Machine-learning estimates, not calculations

When Al on Hf's site next to interstitial N in monoclinic HfO2 is calculated with surrogate HSE06, the pair binding energy (Al_Hf(-1) + N_i(+3) → Al_Hf–N_i(+2)) is 2.76 eV.
We ran estimated HSE06 on the V_As-Ni_i complex in zinc-blende GaAs [F-43m] and found that its reaction energy gain for v_As(-1) + Ni_i(0) → v_As–Ni_i(-1) is 1.08 eV.
We ran estimated HSE06 on a calcium atom occupying a zirconium site paired with an extra, interstitial oxygen atom in HfZrO4 [Pc] (an ordered alloy) and found that its binding energy (Fermi level at the host's own trapped hole's level) is 1.28 eV.
We ran ML-HSE06 on an Al substitutional on C paired with a vanadium substitutional on Si in 4H-carborundum and found that its pairing energy (neutral pair from neutral constituents, positive = bound) is 1.46 eV.
We ran ML-predicted HSE06 on the Te_Se-Ti_Zn pair in cubic ZnSe and found that its binding energy for E_F pinned at mid-gap is 0.18 eV.
When C on Ge's site next to W on Ge's site in rutile GeO2 is calculated with ML-predicted HSE06, the energy lowering upon pairing, C_Ge(0) + W_Ge(+1) → C_Ge–W_Ge(+1) is 0.58 eV.
When an oxygen interstitial beside a manganese interstitial in β-Si3N4 is calculated with ML-HSE06, the equilibrium binding energy at mid-gap is 2.31 eV.
We ran ML-predicted HSE06 on one Na atom in place of a host Ga atom with the As_N substitutional defect as its nearest neighbour in wurtzite GaN and found that its association energy for As_N(0) + Na_Ga(0) → As_N–Na_Ga(0) is 1.5 eV.
When the nearest-neighbour pair of N at an interstitial site and an interstitial Si atom in diamond cubic Si [Fd-3m] is calculated with ML-HSE06, the binding energy (positive if they attract) (N_i(-1) + Si_i(0) → N_i–Si_i(-1)) is 2.8 eV.
We ran ML-predicted HSE06 on the P_O-V_O pair in bixbyite Sc2O3 and found that its binding energy (positive if they attract) (P_O(-1) + v_O(+2) → P_O–v_O(+1)) is 1.52 eV.
We ran surrogate HSE06 on N on Ge's site next to Zn on Ge's site in germanium and found that its charge-neutral pair binding energy is 1.72 eV.
We ran surrogate HSE06 on Zn on the Hf sublattice next to W occupying one Hf site in hafnon, HfSiO4 and found that its binding energy of the -1 complex is 0.75 eV.
We ran ML-estimated HSE06 on the first-neighbour pair formed by one Sr atom in place of a host Al atom and the Ga-on-Al substitution in α-Al2O3 [R-3c] and found that its binding energy (attraction positive) for Ga_Al(0) + Sr_Al(-1) → Ga_Al–Sr_Al(-1) is 0.06 eV.
We ran ML-estimated HSE06 on silver at a tungsten site next to a vacant sulfur site in 2H-WS2 [P63/mmc] and found that its energy released by the reaction Ag_W(-1) + v_S(0) → Ag_W–v_S(-1) is 1.54 eV.
We ran ML-HSE06 on Sb on Y's site next to Sc on Y's site in cubic Y2O3 [Ia-3] and found that its binding energy for Sb_Y(+2) + Sc_Y(0) → Sb_Y–Sc_Y(+2) is 0.24 eV.
We ran ML-HSE06 on a Cl atom at an interstitial site paired with a Fe atom at an interstitial site in rutile TiO2 [P42/mnm] and found that its binding energy evaluated at mid-gap is 0.27 eV.
When one Ti atom in place of a host Ga atom directly beside an extra Mn atom between lattice sites in zinc-blende GaP is calculated with ML-predicted HSE06, the fixed-charge binding energy for Ti_Ga(0) + Mn_i(+1) → Ti_Ga–Mn_i(+1) is 0.56 eV.
We ran estimated HSE06 on the 1NN complex of a single Co interstitial with substitutional O on the Ge site in SiGe, ordered as zinc blende (the real alloy is random) and found that its binding energy for O_Ge(0) + Co_i(0) → O_Ge–Co_i(0) is 1.39 eV.
We ran surrogate HSE06 on Sc occupying one In site with substitutional Si on the Ga site as its nearest neighbour in crystalline InGaZnO4, with Ga and Zn ordered in rows and found that its binding energy with pair and constituents neutral is 0.06 eV.
When Hf on La's site next to Mo on La's site in A-type La2O3 is calculated with ML-predicted HSE06, the pair binding energy at total charge -2 is 0.7 eV.
We ran ML-estimated HSE06 on the Al_Si-Na_Si complex in α-quartz SiO2 and found that its binding energy associated with Al_Si(0) + Na_Si(+1) → Al_Si–Na_Si(+1) is 1.99 eV.
When Cl at an interstitial site directly beside Zn substituting for Ga in In0.5Ga0.5As, with In and Ga in alternate (001) planes (the real alloy is mostly random) is calculated with estimated HSE06, the charge-neutral pair binding energy is 1.06 eV.
When aluminum substituting for molybdenum next to phosphorus on the sulfur site in 2H-MoS2 is calculated with ML-predicted HSE06, the fixed-charge binding energy for Al_Mo(-1) + P_S(-1) → Al_Mo–P_S(-2) is -0.25 eV.
We ran surrogate HSE06 on the first-neighbour pair formed by a single Zn atom replacing Zr and a single Nb atom replacing Zr in monoclinic ZrO2 [P21/c] and found that its E_B (neutral) is 3.05 eV.